- tetragonal La5SbSe4 (space group I4/mmm, #139): ML-r2SCAN+rVV10 resistivity times mean free path 17.3 ×10⁻¹⁶ Ω m²
- orthorhombic IrIn3 (space group Pmmn, #59): ML-r²SCAN resistivity times mean free path 17.4 ×10⁻¹⁶ Ω m²
- rhombohedral Y2Mo4NiSi3 (space group R3m, #160): ML-r²SCAN resistivity times mean free path 32.6 ×10⁻¹⁶ Ω m²
- tetragonal Nb2Ga2Ir3Os (space group P-4m2, #115): ML-r²SCAN resistivity times mean free path 15.5 ×10⁻¹⁶ Ω m²
- tetragonal Y4MgPt5 (space group P4/mmm, #123): ML-r²SCAN resistivity times mean free path 11.7 ×10⁻¹⁶ Ω m²
- hexagonal CrMnZn2 (space group P-6m2, #187): ML-r²SCAN resistivity times mean free path 14.7 ×10⁻¹⁶ Ω m²
- Na2Ba2In (space group P4/mbm): ML-r²SCAN resistivity times mean free path 39.5 ×10⁻¹⁶ Ω m²
- Zn3Si3NiPt2 (space group P4/mmm): ML-r²SCAN resistivity times mean free path 13.8 ×10⁻¹⁶ Ω m²